A fitted model's guesses for possibly hypothetical materials (not simulated directly):

ML-HSE06+SOC run on InGaSb (In fraction 0.1875)/Hg0.125Zn0.625Cd0.25S0.1875Te0.8125 heterojunction grown on InAs(110) (remark: this method failed a lab check) finished: valence band discontinuity ΔE_v (positive if higher in In0.1875Ga0.8125Sb) = 0.87 eV
ML-HSE06+SOC run on AlSb/AlAs0.375Sb0.625 on InP(001) (remark: this method failed a lab check) finished: valence band discontinuity ΔE_v (positive if higher in AlSb) = 0.34 eV